ML estimates for materials that may not exist (not first-principles results)

| Compound | Symmetry | Theory | Result |
|---|---|---|---|
| Ge8 Ni6 Ti1 Tm1(10-1) | P-1 | ML-r2SCAN | E_surf 1.30 J m⁻² |
| Ac2 Br2 Ge1 | P-3m1 | ML-r2SCAN+rVV10 | hole eff. mass 1.74 m₀ |